- GaInP2 in P-4m2, P_{i} center: ML-r2SCAN with HSE06 band edges (remark: further charges may be stable) ε(0/+) − Ev 0.89 eV
- ZrCaGeO5 in P-1, Nb_{Zr} center: ML-HSE06 (remark: further charges may be stable) ε(0/+) − Ev 3.94 eV
- Hg2MgSe3 in Imm2, Zn_{Mg} center: ML-r2SCAN+rVV10 with HSE06 band edges (remark: further charges may be stable) ε(0/+) − Ev 0.01 eV
- La4Si2O7Te3 in I4_1/amd, F_{Te} center: ML-r2SCAN with HSE06 band edges (remark: further charges may be stable) ε(0/+) − Ev 2.52 eV
- InF3 in R-3c, interstitial H: ML-r2SCAN with HSE06 band edges (remark: further charges may be stable) ε(0/+) − Ev 5.63 eV
- GaIn3O6 in R-3, Cl_{O} center: ML-r2SCAN with HSE06 band edges (remark: further charges may be stable) ε(0/+) − Ev 2.94 eV
- Bi3GaTe6 in P21/c, Ga on Bi's site: ML-HSE06 (remark: further charges may be stable) ε(0/+) − Ev 0.12 eV
- Y2Mo4O15 in P21/c, Zr on Y's site: ML-r2SCAN with HSE06 band edges (remark: further charges may be stable) ε(0/+) − Ev 3.82 eV